Please note that all values here are machine-learned estimates of the indicated method's results, not actual calculations or measurements. Some random noise has been added.

Within the surrogate HSE06 approximation, the neutral complex binding energy for Al at an interstitial site adjacent to S at an interstitial site in β-Si3N4 takes the value 4.35 eV.
In the surrogate r2SCAN description of the Sn(100)/rock salt-type NbC(001) interface with O at an areal density of 8.2 nm^-2 (remark: not checked against measurements), the relaxed work of separation (impurity left on the energetically preferred surface) is about 0.51 J/m2.
The surrogate HSE06 value of the defect binding energy (pair and separate parts all uncharged, positive means bound) for one Au atom in place of a host Ge atom paired with interstitial Pd at nearest-neighbour distance in SiGe (F-43m) is 1.29 eV.
Note that the surrogate r2SCAN+rVV10 relaxed separation work for Os(0001) on ε-TaN-type TaN(10-11) with 0.12 ML of P trapped beneath the film (remark: this method has passed no lab check, and failed one on pairs that react) is 3.1 J/m².
For reference, the surrogate HSE06 interstitial binding energy (relative to the existing neutral cluster and a distant neutral interstitial, positive if bound) for an interstitial Li atom added to the SV cluster in silicon is 1.8 eV.
Q: What is the surrogate r2SCAN dopant segregation energy for one Cl atom in an interstitial position sitting between the La (fcc) film and the Si(111) surface (remark: an idealized interface)? A: -5.7 eV.
Result for interstitial Ru attached to a monovacancy with two Ga substituted in its first shell in silicon, surrogate HSE06 level, attachment energy (one extra neutral interstitial joining a neutral cluster, positive if bound): 2.9 eV.
At the surrogate r2SCAN level, the interfacial work of separation (both surfaces relaxed, impurity retained by the one that binds it more strongly) for Mo(110)/Si-ended CoSi(111) (FeSi structure) with O at 0.93 monolayer coverage between film and substrate (remark: not checked against measurements) is about 1.0 J/m2.
With surrogate HSE06, the pairwise binding energy for Cd substituting for Si and the P_Ge substitutional defect in adjacent positions in the SiGe, ordered as zinc blende (the real alloy is random) lattice (remark: all defects neutral) is 1.81 eV.
For the impurity-modified work of separation for Sb(0001) in contact with K2NiF4-type Sr2TiO4(001) across an interface containing an amount of Ti equivalent to 1.14 ML (remark: not checked against measurements), the surrogate r2SCAN value is 1.22 J/m².
Question: For the interface between Cu(001) and rutile-type SnO2(110) containing N at 1/3 monolayer coverage (remark: not checked against measurements), what is the relaxed adhesion energy (work per area to split the interface, minimized over which surface keeps the impurity) in surrogate r2SCAN? Answer: 0.56 J/m2.
The surrogate HSE06 result for the neutral-state binding energy of the 1NN complex of the Ba_Mg substitutional defect with the O vacancy in MgO (Fm-3m) is 1.1 eV.
This section concerns an extra W atom between lattice sites at the interface that Si(001) forms with Hf (remark: an idealized interface), whose energy of segregation (dopant at the optimal interface site minus dopant in the semiconductor) in surrogate r2SCAN is about -2.3 eV.
The entry for a single Hf interstitial added to a complex of one vacancy and three Se on adjoining lattice sites in Si (remark: all defects neutral) records the surrogate HSE06 binding energy of the added interstitial as about 2.3 eV.
The surrogate r2SCAN+rVV10 relaxed adhesion energy (work per area to split the interface, minimized over which surface keeps the impurity) for rhombohedral trifluoride-type AlF3(01-12) covered first with 13.3 atoms/nm² of C and then with Au(001) (remark: this method failed a lab check: a work of adhesion's change between two substrates) is about 0.4 J/m2.
In this work, the relaxed separation work for a film of TiN(001) on WC-ended ζ-Fe2N-type W2C(110) with P at an areal density of 5.0 nm^-2 at the interface (remark: not checked against measurements) at the surrogate r2SCAN level is 0.88 J/m².
